ML-DFT (r2SCAN) gives Ti28Sb33 (space group Fmmm, orthorhombic) a bulk modulus of 86 GPa. ML-DFT (r2SCAN) gives Rb4AgTe2RuO4F17 (space group P31m) a bulk modulus of 17.0 GPa. ML-r2SCAN+U gives Ni3Sb(PO4)4 (space group Pm, monoclinic) a bulk modulus of 65 GPa. ML-DFT (r2SCAN) gives Ti3MnGa3CoSn (space group P63/mmc, hexagonal) a bulk modulus of 117 GPa. ML-DFT (r2SCAN) predicts that YNbNi2Si2 (space group Pmn21, orthorhombic) has a bulk modulus of 153 GPa. ML-DFT (r2SCAN) predicts that NaPaWO6 (space group R3, rhombohedral) has a bulk modulus of 91 GPa. ML-r2SCAN+rVV10 predicts that CuAl3Se (space group R-3m, rhombohedral) has a bulk modulus of 43.6 GPa. ML-r2SCAN+rVV10 predicts that K2SiC23Gd(SF6)F6 (space group P1, triclinic) has a bulk modulus of 76 GPa. ML-r2SCAN+rVV10 predicts that Pd9(ClO4)2F16 (space group R-3) has a bulk modulus of 55 GPa. ML-r2SCAN+rVV10 gives Zn2Al2PN5 (space group P21, monoclinic) a bulk modulus of 205 GPa. ML-r2SCAN+rVV10 predicts that Sc2YN2 (space group I4/mcm) has a bulk modulus of 130 GPa. ML-r2SCAN+U predicts that TiFe(PO4)F2 (space group P21/c, monoclinic) has a bulk modulus of 97 GPa.